formula; space group; method; remark; result
P63/mmc Pm(0001)/Fm-3m TaN(100) junction, fit 2; -; ML-r2SCAN+rVV10; -; contact potential difference Φ(film) − Φ(substrate) 0.3 eV
MgB-terminated aluminium diboride-structured MgB2(10−14)/Nb(110) interface; -; ML-r2SCAN+rVV10; this method failed a lab check; metal–substrate work of adhesion W_a (not exceeding 2σ_metal) 3.3 J/m^2
La4Gd4Tl2Cu6Ge; Immm; ML-r2SCAN meta-GGA; -; E_coh (SOC) 4.0 eV/atom
Cu3BiTe4; Pmn21; ML-r2SCAN+rVV10; -; atomisation energy per atom 3.2 eV/atom